formula, space group, functional, intrinsic resistivity at 300 K [micro-ohm cm]
YAu2Zn, Fm-3m, ML-PBEsol + SOC, 36.6
BCNiY, "P4/nmm, no. 129", ML-r2SCAN, 17.8